Calculated results with some random noise added

Q: What does approximate HSE06 give for the +1 state of H on interstitial sites in polar orthorhombic HfO2?
A: The kinetic barrier to long-range diffusion (along [0 0 1]) is 0.78 eV.

Task: estimate the approximate HSE06 result for the nearest-neighbour configuration of substitutional Zr on the Al site and a single Zr atom replacing Al in α-Al2O3 (R-3c).
Answer: binding energy (positive if they attract) (Zr_Al(0) + Zr_Al(+1) → Zr_Al–Zr_Al(+1)) 0.9 eV

Q: What does approximate HSE06 give for Se_Si with a neighbouring V_Si in the +1 charge state in 3C-SiC (unpaired electrons: 1)?
A: The migration barrier (in all three dimensions) is 7.04 eV.

Q: What does approximate r2SCAN give for Al atom at an interstitial site with charge +3 in SrTiO3 (tetragonal)?
A: The hopping barrier for long-range diffusion (in all three dimensions) is 0.33 eV.

Q: What does approximate HSE06 give for Al on Si's site next to N on O's site in zircon, ZrSiO4?
A: The -1/-2 transition level relative to the CBM (downward) is 3.73 eV.

Task: estimate the approximate HSE06 result for the F_O substitutional defect adjacent to a vacancy on the O sublattice in bixbyite Sc2O3.
Answer: +2/+1 level relative to the VBM 4.04 eV

Task: estimate the approximate r2SCAN result for migration of interstitial bromine in GaN (P63mc) (wurtzite, charge -1).
Answer: rate-limiting migration barrier (in all three dimensions) 2.26 eV

Task: estimate the approximate HSE06 result for interstitial hydrogen beside substitutional tungsten on the indium sublattice in InGaZnO4 (P2/m) (an ordered alloy) (remark: W_In–H_i(+4) may not be converged; W_In(+3) may not be converged).
Answer: binding energy at E_F = mid-gap -0.48 eV

Q: What does approximate HSE06 give for the N_O-Si_In pair in bixbyite In2O3 (Ia-3)?
A: The binding energy of the pair in charge state +3 is 0.76 eV.

Q: What does approximate HSE06 give for substitutional Al on the Ge sublattice beside substitutional Al on the Ge sublattice in rutile GeO2 (P42/mnm)?
A: The energy lowering upon pairing, Al_Ge(-1) + Al_Ge(0) → Al_Ge–Al_Ge(-1) is -0.01 eV.

Task: estimate the approximate r2SCAN result for Cl(i) carrying total charge +1 in hafnon, HfSiO4 (remark: The lowest form's or the saddle's largest moves, in the smaller cell and then in HSE06, add up to over 0.8 Å, so HSE06's value is less sure).
Answer: hopping barrier for long-range diffusion (along [0 0 1]) 0.26 eV

Q: What does approximate HSE06 give for N on O's site in HfZrO4 (Pc) (an ordered alloy)?
A: The transition level for +1/-1 relative to the VBM is 1.92 eV.

Task: estimate the approximate HSE06 result for hafnium substituting for silicon next to a vacant silicon site in α-quartz SiO2 (P3221) (remark: a lower state of Hf_Si–v_Si(+1) may be missing; Hf_Si–v_Si can rearrange into a lower defect).
Answer: binding energy for Hf_Si(0) + v_Si(0) + h⁺ → Hf_Si–v_Si(+1) 3.28 eV

Q: What does approximate HSE06 give for aluminum on the tin site next to zinc in place of one tin atom in cassiterite (SnO2)?
A: The transition level for -2/-3 relative to the VBM is 2.11 eV.

Task: estimate the approximate HSE06 result for As on the Ge sublattice next to the As-on-Ge substitution in germanium.
Answer: E(+1/0) − E_VBM 0.54 eV

Task: estimate the approximate r2SCAN result for diffusing Al interstitials carrying total charge +3 in anatase TiO2.
Answer: migration barrier (in all three dimensions) 1.03 eV

Q: What does approximate HSE06 give for the F-on-O substitution immediately neighbouring a vacancy left by a missing Mg atom in rock-salt MgO?
A: The binding energy (positive if they attract) (F_O(+1) + v_Mg(0) → F_O–v_Mg(+1)) is 0.58 eV.

Q: What does approximate r2SCAN give for the 0 state of mobile interstitial Zn in C (diamond-cubic) (remark: At the lowest form the closed shell isn't the lowest electronic state; In r2SCAN, at the lowest form, the triplet lies only -0.04 eV from the closed shell before it relaxes, and no path was calculated in it)?
A: The migration energy (along [1 0 -1]) is 2.49 eV.

Task: estimate the approximate HSE06 result for F on O's site next to Ga on Zr's site in monoclinic ZrO2.
Answer: E(+1/0) − E_VBM 0.42 eV

Q: What does approximate HSE06 give for a V_La vacancy beside a N atom occupying an O site in rhombohedral LaAlO3?
A: The thermodynamic -3/-4 level above the valence band is 2.62 eV.

Q: What does approximate HSE06 give for the nearest-neighbour configuration of an empty Se lattice site and a single Se vacancy in bulk 2H-WSe2?
A: The ε(0/-1) − E_V is 1.19 eV.

Q: What does approximate HSE06 give for As on Si's site next to P on Si's site in diamond cubic Si?
A: The ε(+1/0) above the valence band maximum is 0.29 eV.

Task: estimate the approximate HSE06 result for diffusing Si interstitials with charge +2 in InGaAs2 (ordered zinc-blende).
Answer: hopping barrier for long-range diffusion (within the (0 0 1) plane) 1.74 eV

Task: estimate the approximate HSE06 result for an empty N lattice site paired with a vacancy on the B sublattice at nearest-neighbour distance in bulk hexagonal BN (remark: the host may rearrange around v_B–v_N(-2)).
Answer: -1/-2 transition level relative to the CBM (downward) 1.78 eV

Q: What does approximate HSE06 give for a vacancy on the Ga site paired with an extra, interstitial H atom in zinc-blende GaP (remark: v_Ga can rearrange into a lower defect)?
A: The binding energy in the neutral charge state is 3.62 eV.

Task: estimate the approximate HSE06 result for an O vacancy beside a Na atom occupying a Cu site in Cu2O (Pn-3m).
Answer: binding energy (positive if they attract) (Fermi level at the valence band's top) -0.42 eV

Task: estimate the approximate HSE06 result for a complex of substitutional Zn on the Al sublattice and an extra, interstitial H atom in wurtzite AlN.
Answer: binding energy (positive if they attract) (Zn_Al(0) + H_i(+1) → Zn_Al–H_i(+1)) -0.05 eV

Q: What does approximate HSE06 give for W_i^+1 in InP (F-43m) (zinc-blende, unpaired electrons: 1) (remark: The search reached its limit of time before it had tried every likely hop, so a lower path is likelier than usual; If the spin changes on the way, to 3 unpaired electrons, the barrier in r2SCAN could be as low as 0.95 eV; If the spin changes on the way, to 3 unpaired electrons, the barrier in HSE06 could be as low as 0.78 eV)?
A: The migration barrier (in all three dimensions) is 0.7 eV.

Q: What does approximate HSE06 give for N in place of one O atom paired with a H_i interstitial in β-Ga2O3?
A: The fixed-charge binding energy (q = +3) is -0.41 eV.

Q: What does approximate HSE06 give for a single N atom replacing O adjacent to the Zr-on-La substitution in hexagonal La2O3?
A: The (+3/0) level measured from the valence band maximum is 1.88 eV.